Surrogate-model predictions for real and hypothetical materials

We ran ML-r2SCAN with HSE06's shift on Si-Mg-Ba-O glass (cation ratio Si:Mg:Ba = 55:25:20) (remark: a learned potential made the glass; this method failed a lab check) and found that its predicted Tauc bandgap E_g is 6.17 eV.
We ran ML-r2SCAN with HSE06's shift on Hf33.8La2.7Zr2.3O30.6N30.6 glass (remark: a learned potential made the glass; this method failed a lab check) and found that its predicted Tauc bandgap E_g is 3.18 eV.
When Si20.2Y10.1Al8.5O47.1N14.1 glass is calculated with ML-r2SCAN with HSE06's shift (remark: a learned potential made the glass; this method failed a lab check), the predicted Tauc bandgap E_g is 5.12 eV.
We ran ML-r2SCAN with HSE06's shift on Al-B-Ge-Ti-O glass (cation ratio Al:B:Ge:Ti = 56:25:16:3) (remark: a learned potential made the glass; this method failed a lab check) and found that its predicted Tauc bandgap E_g is 4.85 eV.
We ran ML-r2SCAN with HSE06's shift on Hf-Al-Sr-O glass (cation ratio Hf:Al:Sr = 60:30:10) (remark: a learned potential made the glass; this method failed a lab check) and found that its predicted Tauc bandgap E_g is 5.65 eV.
We ran ML-r2SCAN with HSE06's shift on Hf-Si-La-O glass (cation ratio Hf:Si:La = 64:21:15) (remark: a learned potential made the glass; this method failed a lab check) and found that its predicted Tauc bandgap E_g is 5.73 eV.
When silicon-sulfur glass (27 at.% Si and 73 at.% S) is calculated with ML-r2SCAN with HSE06's shift (remark: a learned potential made the glass; this method failed a lab check), the predicted Tauc bandgap E_g is 3.27 eV.
We ran ML-r2SCAN with HSE06's shift on (Si0.59Ge0.29Zr0.12)O2 glass (remark: a learned potential made the glass; this method failed a lab check) and found that its predicted Tauc bandgap E_g is 5.98 eV.
When P-Ti-In-O glass (cation ratio P:Ti:In = 48:48:4) is calculated with ML-r2SCAN with HSE06's shift (remark: a learned potential made the glass; this method failed a lab check), the predicted Tauc bandgap E_g is 4.21 eV.
When Al-Hf-Nb-O glass (cation ratio Al:Hf:Nb = 64:25:11) is calculated with ML-r2SCAN with HSE06's shift (remark: a learned potential made the glass; this method failed a lab check), the predicted Tauc bandgap E_g is 4.49 eV.
We ran ML-r2SCAN with HSE06's shift on amorphous Nb50Ta41Se9 oxide (remark: a learned potential made the glass; this method failed a lab check) and found that its predicted Tauc bandgap E_g is 4.22 eV.
We ran ML-r2SCAN with HSE06's shift on (Zr0.67Si0.33)O2 glass (remark: a learned potential made the glass; this method failed a lab check) and found that its predicted Tauc bandgap E_g is 5.35 eV.
When germanium-antimony-sulfur glass (12 at.% Ge, 43 at.% Sb and 45 at.% S) is calculated with ML-r2SCAN with HSE06's shift (remark: a learned potential made the glass; this method failed a lab check), the predicted Tauc bandgap E_g is 0.80 eV.
When gallium-selenium glass (48 at.% Ga and 52 at.% Se) is calculated with ML-r2SCAN with HSE06's shift (remark: a learned potential made the glass; this method failed a lab check), the predicted Tauc bandgap E_g is 1.65 eV.
When B-P-Y-O glass (cation ratio B:P:Y = 65:24:11) is calculated with ML-r2SCAN with HSE06's shift (remark: a learned potential made the glass; this method failed a lab check), the predicted Tauc bandgap E_g is 7.21 eV.
We ran ML-r2SCAN with HSE06's shift on Si-W-O glass (cation ratio Si:W = 72:28) (remark: a learned potential made the glass; this method failed a lab check) and found that its predicted Tauc bandgap E_g is 4.56 eV.